ML-r2SCAN meta-GGA gives triclinic Pu<sub>2</sub>UO<sub>3</sub>F<sub>3</sub> [P-1, no. 2] a hole density of states mass of 16 m_e.

ML-r2SCAN+rVV10 gives monoclinic Pu<sub>2</sub>SI<sub>12</sub> [P2<sub>1</sub>/m, no. 11] a hole density of states mass of 5 m_e.

ML-r2SCAN+rVV10 predicts that tetragonal Na<sub>2</sub>Ba<sub>2</sub>AsP [P4mm, no. 99] has a hole density of states mass of 1.0 m_e.

ML-r2SCAN+U predicts that triclinic KMnSn<sub>3</sub>O<sub>8</sub> [P1, no. 1] has a hole density of states mass of 6 m_e.

ML-r2SCAN meta-GGA gives monoclinic NaLa(NH<sub>2</sub>)<sub>4</sub> [C2/c, no. 15] a hole density of states mass of 6 m_e.

ML-r2SCAN+U predicts that Na4CaRhO6 [C2] has a hole density of states mass of 9 m_e.

ML-r2SCAN meta-GGA predicts that orthorhombic silver chromate has a hole density of states mass of 5 m_e.

ML-r2SCAN meta-GGA predicts that orthorhombic sodium pyrosulfate [Pnma, no. 62] has a hole density of states mass of 13 m_e.